Values estimated by a neural network for materials that may not exist:

Crystal  Symmetry  System  Functional  Remark  Result
Na2KMoF6  Fm-3m  -  ML-DFT-HSE06  -  ε_inf 1.9
Ta(110) on Bi2O3(010)  -  -  ML-r²SCAN+rVV10 with HSE06 band edges  -  Schottky barrier height for electrons 1.1 eV
Zn0.1875Cd0.5625Mg0.25Te/Cd0.625Zn0.375Te, strained to CdTe (110)  -  -  ML-HSE06+SOC  this method failed a lab check  band offset CBM(Zn0.375Cd0.625Te) − CBM(Zn0.1875Cd0.5625Mg0.25Te) -0.2 eV
CeRu2OsB2  Cmmm  -  ML-DFT-r2SCAN  -  G 131 GPa
AgRhO2  P63/mmc  -  ML-DFT-r2SCAN  without LO-TO splitting  highest Γ-point phonon frequency 628 1/cm
Sr3As2  Pnma  V on As's site, in the growth that favours it most  ML-r²SCAN with HSE06 band edges  further charges may be stable  defect formation energy E^f for a mid-gap Fermi level 1.9 eV
Cr3Ga5Ni2Se5  P21/m  (001) surface  ML-DFT-r2SCAN  -  work function Φ 4.9 eV
B3As4P21  P2  -  ML-HSE06+D3  -  E_form 0.0 eV atom⁻¹
YZn11(111) surface  Pm-3m  -  ML-RPBE  -  CO adsorption energy (RPBE) -0.7 eV
Gd2AgSi3  Fddd  (111) surface  ML-r²SCAN+rVV10  -  surface energy 1.3 J/m²
amorphous La48Sb32Si13W7 oxide  -  -  ML-DFT-r2SCAN  a learned potential made the glass  zero-frequency dielectric constant 17
ZnSiN2(010)/Cs2SnCl6(111) stack  -  -  ML-r²SCAN+rVV10 with HSE06 band edges  -  band offset VBM(ZnSiN2) − VBM(Cs2SnCl6) 1.8 eV